Predictions of a model fitted to DFT for materials that may not exist:

[ML-r2SCAN+rVV10] Y3Ge5(011) (Fdd2) deposited on MgGeN2(010) (Pna21) (remark: this method failed a lab check): interfacial work of separation = 1.7 J/m^2
[ML-r²SCAN] Co3Ba on amorphous Al2O3 (remark: a learned potential made the glass): rigid work of separation = 1.6 J/m^2
[ML-r²SCAN] AlIn2Ga12 [C2/m], (101) surface: E_vac − EF = 4.2 eV
[ML-r2SCAN+rVV10] Ba3InP3 [Pnma]: lattice contribution to the thermal conductivity at 300 K (directional average, single isotope per element, r2SCAN + BTE) = 1.5 W/(m·K)
[ML-r²SCAN] La5Mg6In8Ru [P3m1]: K0 = 52 GPa
[ML-r2SCAN+rVV10] NaNbO2F2 [P21], (001) surface plane: ionization energy = 7.5 eV
[an ML model of a dielectric-dependent hybrid + spin-orbit coupling] interface of Na0.5Ag0.5NbO3 with KTa0.75Nb0.25O3 grown on KNb0.5Sb0.5O3(001) (remark: this method failed a lab check): valence band offset (Na0.5Ag0.5NbO3 relative to KTa0.75Nb0.25O3) = 0.6 eV
[ML-r2SCAN, quasi-harmonic to first order] Gd2SbI [P63/mmc]: mean linear thermal expansion coefficient at 300 K from r2SCAN = 14 ppm/K
[ML-r²SCAN] a-SiO2-Al2O3-MgO (25 mol% Al2O3 and 21.2 mol% MgO, balance SiO2) (remark: a learned potential made the glass): estimated energy gap including band tails = 4.3 eV
[ML-r2SCAN on a learned potential's paths] Y2Ta2C3 [C2/m], C_i diffusion, path: the easiest: barrier height for migration = 1.5 eV
[ML-r2SCAN with HSE06 band edges] KVTeO6 [P-31c], Te on V's site, in the growth that favours it most (remark: further charges may be stable): midgap formation energy = -0.6 eV
[ML-r2SCAN on a learned potential's paths] MgAl4GeAu3 [R-3], Au diffusion via vacancies, path: the easiest: barrier height for migration = 2.0 eV